* melt-quenched amorphous boron lithium aluminum silicon oxide (Li/(B+Li+Al+Si) = 0.2, Al/(B+Li+Al+Si) = 0.12, Si/(B+Li+Al+Si) = 0.06): ML-r2SCAN with HSE06's shift (remark: a learned potential made the glass; this method failed a lab check) estimated Tauc gap energy E$_{T}$ 7.4 eV
* amorphous Al83Sc17 oxynitride with 38% N: ML-r2SCAN with HSE06's shift (remark: a learned potential made the glass; this method failed a lab check) estimated Tauc gap energy E$_{T}$ 4.4 eV
* melt-quenched amorphous S-Te-In (46 at.% Te and 4 at.% In, balance S): ML-r2SCAN with HSE06's shift (remark: a learned potential made the glass; this method failed a lab check) estimated Tauc gap energy E$_{T}$ 0.7 eV
* melt-quenched amorphous Se-Sb-As-La (29 at.% Sb, 19 at.% As and 19 at.% La, balance Se): ML-r2SCAN with HSE06's shift (remark: a learned potential made the glass; this method failed a lab check) estimated Tauc gap energy E$_{T}$ 1.1 eV
* melt-quenched amorphous HfCaON (28.7 at.% Hf, 10.1 at.% Ca, 48.3 at.% O and 12.8 at.% N): ML-r2SCAN with HSE06's shift (remark: a learned potential made the glass; this method failed a lab check) estimated Tauc gap energy E$_{T}$ 3.9 eV
* amorphous Si71Ta17Pd6B6 oxide: ML-r2SCAN with HSE06's shift (remark: a learned potential made the glass; this method failed a lab check) estimated Tauc gap energy E$_{T}$ 5.1 eV
* melt-quenched amorphous AlZrHfSiON (18.4 at.% Al, 16.8 at.% Zr, 3.3 at.% Hf, 2.5 at.% Si, 31.9 at.% O and 27.2 at.% N): ML-r2SCAN with HSE06's shift (remark: a learned potential made the glass; this method failed a lab check) estimated Tauc gap energy E$_{T}$ 3.5 eV
* melt-quenched amorphous silicon boron strontium oxide (B/(Si+B+Sr) = 0.29, Sr/(Si+B+Sr) = 0.14): ML-r2SCAN with HSE06's shift (remark: a learned potential made the glass; this method failed a lab check) estimated Tauc gap energy E$_{T}$ 7.0 eV
* melt-quenched amorphous Sb-Te-Si-As (27 at.% Te, 25 at.% Si and 9 at.% As, balance Sb): ML-r2SCAN with HSE06's shift (remark: a learned potential made the glass; this method failed a lab check) estimated Tauc gap energy E$_{T}$ 0.5 eV
* melt-quenched amorphous Se-Ge-S (41 at.% Ge and 9 at.% S, balance Se): ML-r2SCAN with HSE06's shift (remark: a learned potential made the glass; this method failed a lab check) estimated Tauc gap energy E$_{T}$ 1.3 eV
* amorphous Zn32Se24Fe23Ga21 oxide: ML-r2SCAN with HSE06's shift (remark: a learned potential made the glass; this method failed a lab check) estimated Tauc gap energy E$_{T}$ 3.8 eV
* amorphous Se96Nb4 oxide: ML-r2SCAN with HSE06's shift (remark: a learned potential made the glass; this method failed a lab check) estimated Tauc gap energy E$_{T}$ 4.1 eV
* amorphous Mo73Hf13Ga9Zr5 oxide: ML-r2SCAN with HSE06's shift (remark: a learned potential made the glass; this method failed a lab check) estimated Tauc gap energy E$_{T}$ 4.0 eV
* melt-quenched amorphous Te-Ge-Sb (39 at.% Ge and 6 at.% Sb, balance Te): ML-r2SCAN with HSE06's shift (remark: a learned potential made the glass; this method failed a lab check) estimated Tauc gap energy E$_{T}$ 0.4 eV
* melt-quenched amorphous Al-Ga-La-O (cation ratio Al:Ga:La = 72:20:8): ML-r2SCAN with HSE06's shift (remark: a learned potential made the glass; this method failed a lab check) estimated Tauc gap energy E$_{T}$ 5.4 eV
* amorphous Mg84Ba16 oxide: ML-r2SCAN with HSE06's shift (remark: a learned potential made the glass; this method failed a lab check) estimated Tauc gap energy E$_{T}$ 4.3 eV
* melt-quenched amorphous Ge-Te-S (30 at.% Te and 24 at.% S, balance Ge): ML-r2SCAN with HSE06's shift (remark: a learned potential made the glass; this method failed a lab check) estimated Tauc gap energy E$_{T}$ 0.6 eV
* melt-quenched amorphous SiWYON (21.6 at.% Si, 8.7 at.% W, 4.5 at.% Y, 43.7 at.% O and 21.5 at.% N): ML-r2SCAN with HSE06's shift (remark: a learned potential made the glass; this method failed a lab check) estimated Tauc gap energy E$_{T}$ 3.7 eV
* melt-quenched amorphous Si-Hf-O (cation ratio Si:Hf = 89:11): ML-r2SCAN with HSE06's shift (remark: a learned potential made the glass; this method failed a lab check) estimated Tauc gap energy E$_{T}$ 6.7 eV
* melt-quenched amorphous Se-Ge-Si (24 at.% Ge and 13 at.% Si, balance Se): ML-r2SCAN with HSE06's shift (remark: a learned potential made the glass; this method failed a lab check) estimated Tauc gap energy E$_{T}$ 1.6 eV
* melt-quenched amorphous Se-As-Si-Ge (31 at.% As, 23 at.% Si and 12 at.% Ge, balance Se): ML-r2SCAN with HSE06's shift (remark: a learned potential made the glass; this method failed a lab check) estimated Tauc gap energy E$_{T}$ 1.3 eV
* melt-quenched amorphous S-As-W (25 at.% As and 14 at.% W, balance S): ML-r2SCAN with HSE06's shift (remark: a learned potential made the glass; this method failed a lab check) estimated Tauc gap energy E$_{T}$ 1.8 eV
* melt-quenched amorphous bismuth titanium gallium lead oxide (Ti/(Bi+Ti+Ga+Pb) = 0.28, Ga/(Bi+Ti+Ga+Pb) = 0.16, Pb/(Bi+Ti+Ga+Pb) = 0.05): ML-r2SCAN with HSE06's shift (remark: a learned potential made the glass; this method failed a lab check) estimated Tauc gap energy E$_{T}$ 3.5 eV
* melt-quenched amorphous AlSiON (27.3 at.% Al, 14.7 at.% Si, 33 at.% O and 24.9 at.% N): ML-r2SCAN with HSE06's shift (remark: a learned potential made the glass; this method failed a lab check) estimated Tauc gap energy E$_{T}$ 4.9 eV